Estimates from a network trained on simulations for real and hypothetical materials (not first-principles results):

According to ML-r2SCAN+rVV10, Rb8Te3SeI20Br4 (I4mm) has an effective mass of a hole (m*h) of 1.05 m_0.

At the ML-r2SCAN+U level, MnNbOF5·4H2O (P2_1) shows an effective mass of a hole (m*h) of 28.4 m_0.

At the ML-r2SCAN meta-GGA level, CaSeO4 (Imma) shows an effective mass of a hole (m*h) of 3.7 m_0.

According to ML-HSE06 with spin-orbit coupling where it matters, averaged at 300 K, over all directions, MgAgHgBiTe4 (P1) has a ⟨mh*⟩ (HSE06) of 0.55 m_0.

According to ML-r2SCAN meta-GGA, La4O4Se3 (Pmmn) has an effective mass of a hole (m*h) of 0.84 m_0.

According to ML-r2SCAN+U, Li5PuNpCrF14 (I-4) has an effective mass of a hole (m*h) of 48 m_0.

According to ML-r2SCAN meta-GGA, Ta2Te4O13 (P-1) has an effective mass of a hole (m*h) of 3.7 m_0.

At the ML-r2SCAN+rVV10 level, LiSc(NH2)4 (P2_1) shows an effective mass of a hole (m*h) of 5.2 m_0.

According to ML-r2SCAN+rVV10, La3BeCrS7 (P6_3) has an effective mass of a hole (m*h) of 1.17 m_0.

According to ML-r2SCAN meta-GGA, NaPb2NdTi4O12 (Pm) has an effective mass of a hole (m*h) of 0.98 m_0.

At the ML-HSE06 with spin-orbit coupling where it matters, averaged at 300 K, over all directions level, Lu2Hf2Al4Se13 (Fmmm) shows a ⟨mh*⟩ (HSE06) of 0.76 m_0.

At the ML-r2SCAN+rVV10 level, C14H14Sn (P-1) shows an effective mass of a hole (m*h) of 5.8 m_0.